ML estimates for real and hypothetical materials (not simulated directly)

Within ML-r2SCAN, CaHf(BO3)2 (0001) (R-3) (from the bulk band edges) is found to have an ionization energy of 5.17 eV.
Within ML-r2SCAN, the (101) surface of Sr3Ga2O6 (I4/mmm) (from the bulk band edges) is found to have an ionization energy of 4.78 eV.